Estimates, from a fitted model

For each compound: ML-estimated low-frequency dielectric constant; ML-estimated band-gap energy [electron-volts]; ML-estimated T_m [K]; ML-estimated thermal expansion coefficient α [10⁻⁶/K]; ML-estimated Young's modulus [GPa]
Rb4Zn10Sn3As10 = 16.9 0.67 1157 22 55
Ti0.25Ru0.0025Zr0.2475Mo0.25Sn0.25O2 = 33.7 1.87 1750 5.9 207
Ba5Ta3.83Nb0.17O15 = 30.0 4.11 2020 11 165
Sr3Ta2ZnO9 = 32.2 4.47 2079 10 165
Sr2InO3Br = 15.3 3.58 1749 14 96
Yb2GeN2O2 = 14.3 3.22 2241 6.7 175
SnPbI4 = 27.4 2.13 627 28 20.1
HoCa2NbMoO9 = 17.8 3.37 1728 10 129